ScIn2BiO6 (space group R3), at a temperature of 300 K
functional: ML-r2SCAN+U
lattice thermal conductivity: 4.4 W/(m K)

Rh2K2SeO3 (space group P-4), at a temperature of 300 K
functional: ML-r²SCAN
lattice thermal conductivity: 3.29 W/(m K)